{"formula": "scandium nickel aluminum carbide (Sc3NiAl2C)", "sg": "Fd-3m", "xc": "ML-r²SCAN", "Drude plasma frequency [eV]": 1.8}
{"formula": "Mg3Nb2Zn18", "sg": "P-1", "xc": "ML-r²SCAN", "Drude plasma frequency [eV]": 3.2}